Machine-learning estimates, not calculations

Formula, Functional, Remark, W_sep [J/m2]
cubic LaPb3(100) on a cubic barium zirconate (100) substrate, ML-estimated r2SCAN+rVV10, this method failed a lab check: work of separation, 1.01
tetragonal Mo3B2(100) on an orthorhombic ditungsten carbide (111) substrate, ML-estimated r2SCAN+rVV10, -, 5.27
R-3c Al2O3(01-12) on C2/c LiTa3O8(010), ML-estimated r2SCAN+rVV10, -, 2.25
orthorhombic tetraindium tritelluride (010) on a monoclinic barium bismuthate (10-1) substrate, ML-estimated r2SCAN+rVV10, -, 0.62
cubic ZrRh3(100) on a trigonal magnesium bromide (0001) substrate, ML-estimated r2SCAN+rVV10, this method failed a lab check: work of separation, 0.47
Pm-3m CoGa(110) on F-43m InP(110), ML-estimated r2SCAN+rVV10, this method failed a lab check: work of separation, 1.78
hexagonal zirconium(0001) on a cubic nickel monoaluminide (110) substrate, ML-estimated r2SCAN+rVV10, -, 3.76
cubic strontium selenide (100) on a tetragonal strontium orthotitanate (001) substrate, ML-estimated r2SCAN+rVV10, -, 0.48
cubic LiZn(100) on a tetragonal dicobalt boride (110) substrate, ML-estimated r2SCAN+rVV10, -, 3.19
I4/mcm W2B(101) on P63/mmc WS2(0001), ML-estimated r2SCAN+rVV10, this method failed a lab check: work of separation, 1.32
hexagonal SrAg5(10-10) on a rhombohedral NaScO2(10-11) substrate, ML-estimated r2SCAN+rVV10, this method failed a lab check: work of separation, 1.05
cubic YAg(110) on a trigonal platinum ditelluride (0001) substrate, ML-estimated r2SCAN+rVV10, -, 1.75
Fm-3m Rh(100) on F-43m CuI(111)B, ML-estimated r2SCAN+rVV10, this method failed a lab check: work of separation, 1.72
tetragonal magnesium germanium arsenide (110) on a trigonal tin diselenide (0001) substrate, ML-estimated r2SCAN+rVV10, -, 0.23
Sn-terminated strontium stannate (010) (orthorhombic perovskite type) with a lead(111) overlayer, ML-estimated r2SCAN+rVV10, this method failed a lab check: a work of adhesion's change between two substrates, 0.94
orthorhombic hafnium digermanide (001) on a rhombohedral LiPb(10-11) substrate, ML-estimated r2SCAN+rVV10, -, 1.32
platinum silicide (111) (MnP type) with a silver(111) overlayer, ML-estimated r2SCAN+rVV10, "this method has passed no lab check, and failed one on pairs that react", 2.1
I4/mmm HfH2(101) on I4/mmm MoSi2(001), ML-estimated r2SCAN+rVV10, -, 2.6
orthorhombic titanium monoboride (101) on an orthorhombic hafnium digermanide (001) substrate, ML-estimated r2SCAN+rVV10, -, 3.32
cubic palladium(110) on a rhombohedral thorium(IV) nitride (0001) substrate, ML-estimated r2SCAN+rVV10, this method failed a lab check: work of separation, 2.22
monoclinic Pt5Se4(001) on an orthorhombic chrome carbide (100) substrate, ML-estimated r2SCAN+rVV10, -, 2.75
cubic Co2MnSi(110) on a tetragonal zinc tin phosphide (100) substrate, ML-estimated r2SCAN+rVV10, this method failed a lab check: work of separation, 2.03
tungsten(100) (Pm-3n) on a cubic boron nitride (100) substrate, ML-estimated r2SCAN+rVV10, this method failed a lab check: work of separation, 4.39
cubic palladium(111) on a rhombohedral silver indium oxide (01-12) substrate, ML-estimated r2SCAN+rVV10, this method failed a lab check: work of separation, 1.67